amorphous SiO2/HfO2 with an oxide layer of 50% Ho and 50% Pm | ML-DFT-r2SCAN (remark: a learned potential made the glass; this method failed a lab check; the HfO2 is largely crystalline) | threshold shift -0.452 V
amorphous SiO2/HfO2 with an oxide layer of 50% Ba and 50% Th | ML-DFT-r2SCAN (remark: a learned potential made the glass; this method failed a lab check; the HfO2 is largely crystalline) | threshold shift -0.938 V
amorphous SiO2/HfO2 with an oxide layer of 75% Ce and 25% Yb | ML-DFT-r2SCAN (remark: a learned potential made the glass; this method failed a lab check; the HfO2 is largely crystalline) | threshold shift -0.405 V
stack with a mixed oxide of tantalum (75%) and gadolinium (25%) between amorphous SiO₂ and amorphous HfO₂ | ML-DFT-r2SCAN (remark: a learned potential made the glass; this method failed a lab check; the HfO2 is largely crystalline) | threshold shift -0.173 V
stack with a mixed oxide of terbium (75%) and praseodymium (25%) between amorphous SiO₂ and amorphous HfO₂ | ML-DFT-r2SCAN (remark: a learned potential made the glass; this method failed a lab check; the HfO2 is largely crystalline) | threshold shift -0.470 V
stack with a mixed oxide of holmium (75%) and boron (25%) between amorphous SiO₂ and amorphous HfO₂ | ML-DFT-r2SCAN (remark: a learned potential made the glass; this method failed a lab check; the HfO2 is largely crystalline) | threshold shift -0.279 V
amorphous SiO2/HfO2 with an oxide layer of 50% C and 50% Th | ML-DFT-r2SCAN (remark: a learned potential made the glass; this method failed a lab check; the HfO2 is largely crystalline) | threshold shift -0.493 V
stack with a mixed oxide of tin (75%) and thallium (25%) between amorphous SiO₂ and amorphous HfO₂ | ML-DFT-r2SCAN (remark: a learned potential made the glass; this method failed a lab check; the HfO2 is largely crystalline) | threshold shift -0.335 V